Neural-network predictions for real and hypothetical materials.

ML-r²SCAN predicts that PdZn₂ in Cmcm, #63 has an imaginary part of the interband dielectric function at 2 eV of 9.3.
ML-r²SCAN gives Rh₄MnIn₅ in P4/mmm, #123 an imaginary part of the interband dielectric function at 2 eV of 14.9.
ML-r²SCAN predicts that Zr₅Sc₂Be₃InAu₂ in Cmme, #67 has an imaginary part of the interband dielectric function at 2 eV of 19.5.
ML-r²SCAN predicts that EuZrS₃ in Pnma, #62 has an imaginary part of the interband dielectric function at 2 eV of 2.10.